# Surrogate-model predictions (not simulated directly)

[ML-r2SCAN] RuSb2Te(110) slab (space group Immm, #71): energy of hydrogen adsorption with the regularized-restored SCAN (r²SCAN) functional = -0.3 eV
[ML-r2SCAN+rVV10] glassy Te-As-Ge (33 at.% As and 24 at.% Ge, balance Te) (remark: a learned potential made the glass): formation energy = 0.1 eV/atom
[ML-r2SCAN] YCuIn (space group Pnma, #62): plasma frequency = 3.7 eV
[ML-r2SCAN, quasi-harmonic to first order] Cu4Ga (space group I4/m, #87): r2SCAN-calculated average linear thermal expansivity at T = 300 K = 17 ppm/°C
[ML-r2SCAN] Zr2Rh3Ag3 (space group Pmmm, #47): formation enthalpy = -0.5 eV/atom
[ML-r2SCAN+rVV10] BaHgBiAuO5 (space group Pnma, #62): effective mass of a hole (m*_h) = 1.7 m0
[ML-r2SCAN] CdGa4P4S (space group Cm), (001) surface: VBM depth below vacuum = 5.1 eV
[ML-HSE06] BaSr2CdSi2O8 (space group P21, #4), N_O (remark: further charges may be stable): acceptor level (0/1-) above E_v = 2.0 eV
[ML-r2SCAN] Ba3La3As4SN4 (space group P21/m, #11): room-temperature resistivity = 106 μΩ-cm
[ML-r2SCAN+U] CsGd2UV2P2O15 (space group Cc, #9) (remark: without LO-TO splitting): highest phonon wavenumber at q = 0 (without LO–TO splitting) = 1081 1/cm
[ML-r2SCAN] LiW2Ru (space group Pmmn), (001) surface: surface energy γ = 1.2 J/m²
[ML-r2SCAN] SrZn3Al (space group Cmme): K_0 = 56 GPa
[ML-r2SCAN] La3Au2(411) slab (space group I4/mmm, #139): surface energy γ = 0.8 J/m²
[ML-HSE06 + spin-orbit coupling] Hg0.125Mg0.875Se0.625Te0.375/MgSe grown on CdS0.5Se0.5(001) (remark: this method failed a lab check): CBO (MgSe relative to Hg0.125Mg0.875Se0.625Te0.375) = 0.4 eV
[ML-HSE06 + spin-orbit coupling] In0.25Al0.75As0.5625P0.4375/GaAs1−xPx (x = 0.5) grown on GaAs0.25P0.75(110) (remark: this method failed a lab check): VBO (In0.25Al0.75As0.5625P0.4375 relative to GaAs0.5P0.5) = -0.2 eV
[ML-r2SCAN+U] Al3Zr4Tc(BO3)8 (space group R-3): K_0 = 198 GPa
[ML-r2SCAN+rVV10] monolayer PbI2 on Cr(110): unrelaxed work of adhesion = 2.3 J/m²
[ML-r2SCAN+rVV10] glassy K-Se-Ge (38 at.% Se and 18 at.% Ge, balance K) (remark: a learned potential made the glass): E-modulus = 21 GPa
[ML-r2SCAN] CaLaRhCu(101) slab (space group Amm2, #38): workfunction = 2.7 eV
[ML-r2SCAN+U] Sr2YCoO5 (space group P-1, #2): G-modulus = 51 GPa
[ML-DD-RSH-CAM] BeSnAsP (space group I212121, #24), C_Sn (remark: further charges may be stable): acceptor level (0/1-) above E_v = 0.9 eV
[ML-r2SCAN+rVV10] glassy H-B-Mo-C (25 at.% B, 13 at.% Mo and 8 at.% C, balance H, mass density 2.296 g cm⁻³) (remark: a learned potential made the glass): formation energy = 0.2 eV/atom
[ML-r2SCAN] Pu3Cu9Al2(123) slab (space group Immm, #71): workfunction = 3.6 eV
[ML-r2SCAN] ScTiN (space group R-3m, #166), neutral V_N, N-rich: energy of formation = 4.7 eV
[ML-r2SCAN+rVV10] Ba5Sr3Ca2Cd5Sb10 (space group Amm2, #38) (remark: without LO-TO splitting): highest phonon wavenumber at q = 0 (without LO–TO splitting) = 188 1/cm
[ML-r2SCAN+rVV10] Na7GdMg6I22 (space group P4): formation enthalpy = -1.3 eV/atom
[ML-r2SCAN] TaRh4Pd2Al (space group P4/mmm, #123): K_0 = 237 GPa
[ML-r2SCAN] Sr2MgPb4Ga3 (space group P-4m2): plasma frequency = 4.4 eV
[ML-r2SCAN] Cu2Mn2TaS6 (space group I41/amd): plasma frequency = 1.5 eV
[ML-r2SCAN] Zr3AuZn8 (space group R3m, #160), neutral V_Zn, Zn-rich: energy of formation = 1.2 eV
[ML-r2SCAN] interface between Y5Si3 and diamond(111): interface energy per unit area = 2.9 J/m²
[ML-r2SCAN+rVV10] amorphous Si51Al41N8 oxynitride with 50% N (remark: a learned potential made the glass): E-modulus = 185 GPa